Estimated by a model fitted to DFT

The Sn-Cl pair (Sn_B–Cl_i) in hexagonal BN was studied in ML-predicted hybrid DFT (HSE06), where its E_bind for (Sn_B-Cl_i)[0] formed from Sn_B[+1] + Cl_i[−1] (energy cost of separating the pair) equals 2.56 eV. Within ML-hybrid DFT (HSE06), interstitial Cu next to interstitial N in monoclinic HfO2 (P21/c) is found to have an E_bind for (Cu_i-N_i)[+2] formed from Cu_i[+1] + N_i[+1] (energy cost of separating the pair) of 0.48 eV. Within ML-hybrid DFT (HSE06), the C-Ta pair (C_Zn–Ta_Zn) in wurtzite OZn (#186) is found to have an E_bind for (C_Zn-Ta_Zn)[+5] formed from C_Zn[+2] + Ta_Zn[+3] (energy cost of separating the pair) of -1.41 eV. The Be-P pair (Be_Al–P_O) in alpha-Al2O3 (#167) was studied in ML-hybrid DFT (HSE06), where its E_bind for (Be_Al-P_O)[−1] formed from Be_Al[−1] + P_O[0] (energy cost of separating the pair) equals 0.59 eV. Within ML-estimated hybrid DFT (HSE06), the Si-H pair (Si_Cu–H_i) in cuprite (Cu2O) is found to have an E_bind for neutral pair from neutral constituents (energy cost of separating the pair) of 1.25 eV. Within ML-predicted hybrid DFT (HSE06), Se on O's site next to a vacancy of Zr in monoclinic ZrO2 (P21/c) is found to have an E_bind for neutral pair from neutral constituents (energy cost of separating the pair) of 4.41 eV. Within ML-hybrid DFT (HSE06), the Sb-N pair (Sb_Ga–N_i) in α-GaN is found to have an E_bind for neutral pair from neutral constituents (energy cost of separating the pair) of 2.08 eV. The Cr-Ni pair (Cr_i–Ni_i) in 2H-Se2W was studied in ML-estimated hybrid DFT (HSE06), where its E_bind for (Cr_i-Ni_i)[+1] formed from Cr_i[+1] + Ni_i[0] (energy cost of separating the pair) equals 0.21 eV. Within ML-estimated hybrid DFT (HSE06), the Mg-Sr pair (Mg_Si–Sr_Si) in c-Si is found to have an E_bind for EF at midgap (energy cost of separating the pair) of 2.4 eV. The Ca-W pair (Ca_In–W_In) in bixbyite In2O3 (#206) was studied in surrogate hybrid DFT (HSE06), where its E_bind for (Ca_In-W_In)[+2] formed from Ca_In[−1] + W_In[+3] (energy cost of separating the pair) equals 1.35 eV. Within estimated hybrid DFT (HSE06), the N-F pair (N_O–F_i) in hexagonal GeO2 is found to have an E_bind for (N_O-F_i)[+1] formed from N_O[+1] + F_i[0] (energy cost of separating the pair) of 2.78 eV. I on O's site next to Sn on Si's site in α-quartz SiO2 (P3221) was studied in ML-hybrid DFT (HSE06), where its E_bind for (I_O-Sn_Si)[0] formed from I_O[0] + Sn_Si[0] (energy cost of separating the pair) equals 1.93 eV. The H-Cu pair (H_Ge–Cu_i) in diamond-cubic Ge (#227) was studied in surrogate hybrid DFT (HSE06), where its E_bind for EF at the CBM (energy cost of separating the pair) equals 1.17 eV. Within ML-estimated hybrid DFT (HSE06), the B-N pair (B_Ga–N_i) in cubic AsGa is found to have an E_bind for EF at the CBM (energy cost of separating the pair) of 0.72 eV. The Ca-Si pair (Ca_Zn–Si_Ga) in GaInO4Zn (#10) (compositionally ordered alloy) was studied in estimated hybrid DFT (HSE06), where its E_bind for (Ca_Zn-Si_Ga)[+1] formed from Ca_Zn[0] + Si_Ga[+1] (energy cost of separating the pair) equals 0.14 eV. Within estimated hybrid DFT (HSE06), the vacancy-K pair (V_Y–K_i) in C-type O3Y2 is found to have an E_bind for (V_Y-K_i)[−2] formed from V_Y[−3] + K_i[+1] (energy cost of separating the pair) of 2.32 eV.